{"compound": "TaGaO4", "space_group": "I41/amd", "method": "ML-r²SCAN shifted to the HSE06 gap", "refractive index at 589 nm (across c)": 2.09}
{"compound": "Ba₄CrRh₂O₉", "space_group": "P321, No. 150", "method": "ML-r²SCAN+U shifted to the HSE06 gap", "refractive index at 589 nm (across c)": 2.09}
{"compound": "Cs4K2SiSeBr8", "space_group": "P4/mmm", "method": "ML-r²SCAN+rVV10 shifted to the HSE06 gap", "refractive index at 589 nm (across c)": 1.76}
{"compound": "CaMgMn2NiF14", "space_group": "P-31c", "method": "ML-r²SCAN+U shifted to the HSE06 gap", "refractive index at 589 nm (across c)": 1.60}
{"compound": "Pb₄Sb₂S₇", "space_group": "R3̄m, No. 166", "method": "ML-r²SCAN shifted to the HSE06 gap + spin-orbit coupling", "refractive index at 589 nm (across c)": 4.74}
{"compound": "PbNpBiS6", "space_group": "P-31c", "method": "ML-r²SCAN+rVV10 shifted to the HSE06 gap", "refractive index at 589 nm (across c)": 3.38}
{"compound": "C₈H₁₆HgNiN₁₂S₈", "space_group": "I4̄, No. 82", "method": "ML-r²SCAN+rVV10 shifted to the HSE06 gap", "refractive index at 589 nm (across c)": 2.00}
{"compound": "TlBiAg₂Cl₆", "space_group": "R3̄, No. 148", "method": "ML-r²SCAN+rVV10 shifted to the HSE06 gap", "refractive index at 589 nm (across c)": 2.08}
{"compound": "HgBr₂", "space_group": "R3̄m, No. 166", "method": "ML-r²SCAN+rVV10 shifted to the HSE06 gap", "refractive index at 589 nm (across c)": 2.28}
{"compound": "BiGaNpO₆", "space_group": "P3̄1c, No. 163", "method": "ML-r²SCAN shifted to the HSE06 gap", "refractive index at 589 nm (across c)": 2.37}
{"compound": "Sr₆Ca₁₃TeAs₁₄", "space_group": "P6₃, No. 173", "method": "ML-r²SCAN shifted to the HSE06 gap", "refractive index at 589 nm (across c)": 3.44}
{"compound": "CuCoS₂", "space_group": "P6₃/mmc, No. 194", "method": "ML-r²SCAN shifted to the HSE06 gap", "refractive index at 589 nm (across c)": 3.79}
{"compound": "SrZrF₆", "space_group": "R3̄m, No. 166", "method": "ML-r²SCAN shifted to the HSE06 gap", "refractive index at 589 nm (across c)": 1.52}
{"compound": "RaCoV2O8", "space_group": "P-3", "method": "ML-r²SCAN+U shifted to the HSE06 gap", "refractive index at 589 nm (across c)": 2.41}
{"compound": "InTiSbO₆", "space_group": "P3̄1c, No. 163", "method": "ML-r²SCAN shifted to the HSE06 gap", "refractive index at 589 nm (across c)": 2.17}
{"compound": "LiZnPSe₄", "space_group": "I4̄, No. 82", "method": "ML-r²SCAN shifted to the HSE06 gap", "refractive index at 589 nm (across c)": 2.54}
{"compound": "Rb₂Se", "space_group": "R3, No. 146", "method": "ML-r²SCAN+rVV10 shifted to the HSE06 gap", "refractive index at 589 nm (across c)": 1.95}
{"compound": "Y₆MnSn₂Te₁₄", "space_group": "P3, No. 143", "method": "ML-r²SCAN shifted to the HSE06 gap", "refractive index at 589 nm (across c)": 3.87}
{"compound": "anti-K2NiF4-type Ba₄Bi₂O", "method": "ML-r²SCAN shifted to the HSE06 gap + spin-orbit coupling", "refractive index at 589 nm (across c)": 3.38}
{"compound": "NpCoF6", "space_group": "R-3", "method": "ML-r²SCAN+U shifted to the HSE06 gap", "refractive index at 589 nm (across c)": 1.55}
{"compound": "NiPt(RhO₃)₂", "space_group": "R3̄, No. 148", "method": "ML-r²SCAN shifted to the HSE06 gap", "refractive index at 589 nm (across c)": 3.03}
{"compound": "Na₃PdF₅", "space_group": "P4/mbm, No. 127", "method": "ML-r²SCAN shifted to the HSE06 gap", "refractive index at 589 nm (across c)": 1.50}
{"compound": "Al₂BNbO₆", "space_group": "R3, No. 146", "method": "ML-r²SCAN+U shifted to the HSE06 gap", "refractive index at 589 nm (across c)": 2.13}
{"compound": "Na₂ZrBr₆", "space_group": "P3̄1m, No. 162", "method": "ML-r²SCAN+rVV10 shifted to the HSE06 gap", "refractive index at 589 nm (across c)": 1.97}